Properties predicted by machine learning for possibly hypothetical materials:

Crystal & Symmetry & Method & Result \\
\hline
IrAu2Sn4 & C2/m & ML-r2SCAN & predicted energy band gap 0.0 eV \\
Li$_{2}$SiO$_{3}$ (lithium metasilicate) & Cmc2$_{1}$ & ML-r2SCAN & electronic part of the relative permittivity (ε$_{el}$) 2.6 \\